Q: What does ML-r²SCAN give for Zr in Co at 650 K?
A: The segregation free energy at grain boundaries (ΔF<sub>seg</sub>) is -0.99 eV.

Q: What does ML-r²SCAN give for indium in copper at 450 K?
A: The segregation free energy at grain boundaries (ΔF<sub>seg</sub>) is -0.57 eV.

Task: estimate the ML-r²SCAN result for Au in Ti at 600 K.
Answer: segregation free energy at grain boundaries (ΔF<sub>seg</sub>) -0.34 eV

Task: estimate the ML-r²SCAN result for Na in Mo at 700 K.
Answer: segregation free energy at grain boundaries (ΔF<sub>seg</sub>) -1.13 eV

Task: estimate the ML-r²SCAN result for mercury in tungsten at 400 K.
Answer: segregation free energy at grain boundaries (ΔF<sub>seg</sub>) -1.79 eV

Q: What does ML-r²SCAN give for aluminum in gold at 850 K?
A: The segregation free energy at grain boundaries (ΔF<sub>seg</sub>) is -0.28 eV.

Task: estimate the ML-r²SCAN result for boron in tantalum at 900 K.
Answer: segregation free energy at grain boundaries (ΔF<sub>seg</sub>) -2.53 eV

Task: estimate the ML-r²SCAN result for carbon in iridium at 600 K.
Answer: segregation free energy at grain boundaries (ΔF<sub>seg</sub>) -1.21 eV

Q: What does ML-r²SCAN give for Pd in Mo at 750 K?
A: The segregation free energy at grain boundaries (ΔF<sub>seg</sub>) is -1.14 eV.

Task: estimate the ML-r²SCAN result for tellurium in copper at 750 K.
Answer: segregation free energy at grain boundaries (ΔF<sub>seg</sub>) -0.92 eV

Task: estimate the ML-r²SCAN result for calcium in ruthenium at 500 K.
Answer: segregation free energy at grain boundaries (ΔF<sub>seg</sub>) -1.18 eV

Task: estimate the ML-r²SCAN result for sodium in tantalum at 450 K.
Answer: segregation free energy at grain boundaries (ΔF<sub>seg</sub>) -1.04 eV

Task: estimate the ML-r²SCAN result for barium in rhodium at 700 K.
Answer: segregation free energy at grain boundaries (ΔF<sub>seg</sub>) -2.15 eV

Task: estimate the ML-r²SCAN result for rhenium in aluminum at 900 K.
Answer: segregation free energy at grain boundaries (ΔF<sub>seg</sub>) -0.29 eV

Q: What does ML-r²SCAN give for beryllium in aluminum at 750 K?
A: The segregation free energy at grain boundaries (ΔF<sub>seg</sub>) is -0.37 eV.

Q: What does ML-r²SCAN give for fluorine in nickel at 650 K?
A: The segregation free energy at grain boundaries (ΔF<sub>seg</sub>) is -1.45 eV.